ML estimates for possibly hypothetical materials (not simulated directly):

hexagonal PdGe₄Ti₃O₁₂ in P6₃, No. 173 / ML-hybrid DFT (HSE06) / predicted energy band gap 2.6 eV
orthorhombic Ta₂AlO₆ in Cmmm, No. 65 / ML-GW (G₀W₀@r2SCAN) / predicted energy band gap 1.3 eV